Values estimated by a neural network (not calculations).

## Mn2 Pd1 Ru3 in No. 123
ML-DFT (r2SCAN) results
optical reflectivity R at 633 nm: 68.1 %

## Ba2VOsC3O3 in P63/mmc
ML-DFT (r2SCAN) results
optical reflectivity R at 633 nm: 27.3 %

## La3Ce3P5 in I4/mmm
ML-DFT (r2SCAN) results
optical reflectivity R at 633 nm: 31.5 %

## Nb2 Pd3 in No. 166
ML-DFT (r2SCAN) results
optical reflectivity R at 633 nm: 62.9 %

## Ge1 Hf2 Ir2 in No. 15
ML-DFT (r2SCAN) results
optical reflectivity R at 633 nm: 50.9 %

## Sc2 Se1 Si1 in No. 59
ML-DFT (r2SCAN) results
optical reflectivity R at 633 nm: 43.7 %

## Co4 Mg2 Sr1 in No. 140
ML-DFT (r2SCAN) results
optical reflectivity R at 633 nm: 53.2 %

## Cs1 Sn1 Te2 in No. 140
ML-r2SCAN+rVV10 results
optical reflectivity R at 633 nm: 28.2 %

## Ag1 Cu1 In3 Mn3 in No. 121
ML-DFT (r2SCAN) results
optical reflectivity R at 633 nm: 62.2 %

## Ru6 Si5 W1 in No. 65
ML-DFT (r2SCAN) results
optical reflectivity R at 633 nm: 45.4 %

## Au1 Ca2 Ga4 Ge1 Li1 Pd5 in No. 156
ML-DFT (r2SCAN) results
optical reflectivity R at 633 nm: 71.2 %

## Cu1 In2 Pt2 Zn1 in No. 72
ML-DFT (r2SCAN) results
optical reflectivity R at 633 nm: 72.6 %

## MgPd2Pt4Au in P-6m2
ML-DFT (r2SCAN) results
optical reflectivity R at 633 nm: 69.3 %

## Au4 Cu1 Sc2 Sn1 in No. 166
ML-DFT (r2SCAN) results
optical reflectivity R at 633 nm: 64.0 %

## Cr2 Mn1 N3 in No. 182
ML-DFT (r2SCAN) results
optical reflectivity R at 633 nm: 44.4 %

## AlInGa2 in P4/mmm
ML-DFT (r2SCAN) results
optical reflectivity R at 633 nm: 91.9 %

## Al2 Mg2 Pd4 Pt5 Zn4 in No. 99
ML-DFT (r2SCAN) results
optical reflectivity R at 633 nm: 64.6 %

## Ga1 Pt1 in No. 63
ML-DFT (r2SCAN) results
optical reflectivity R at 633 nm: 52.9 %

## Sc6Rh5Ge in Immm
ML-DFT (r2SCAN) results
optical reflectivity R at 633 nm: 53.0 %

## HfTi3N in Pm
ML-DFT (r2SCAN) results
optical reflectivity R at 633 nm: 54.2 %

## Cd1 Ga2 Mg1 Sr2 Zn2 in No. 2
ML-DFT (r2SCAN) results
optical reflectivity R at 633 nm: 57.9 %

## MnCr4S8 in R-3m
ML-DFT (r2SCAN) results
optical reflectivity R at 633 nm: 27.7 %

## Mg4Ge4Ir5Rh5N4 in R-3m
ML-DFT (r2SCAN) results
optical reflectivity R at 633 nm: 52.8 %

## ZrIn2As in Cmcm
ML-DFT (r2SCAN) results
optical reflectivity R at 633 nm: 57.3 %